Surrogate-model predictions

| Compound | Theory | Remark | Work of separation W_sep [J m-2] |
|---|---|---|---|
| Pm-3m TmAu(110) on R-3m NaYS2(10-11) | ML-r2SCAN+rVV10 | this method failed a lab check: work of separation | 1 |
| R-3m Bi3Se4(0001) on Fm-3m MgO(100) | ML-r2SCAN+rVV10 | this method failed a lab check: work of separation | 0.3 |
| PtIn2(110) on Cs(100) | ML-r2SCAN+rVV10 | - | 1 |
| Hf5Si3(10-10) on RuO2(100) | ML-r2SCAN+rVV10 | - | 5.6 |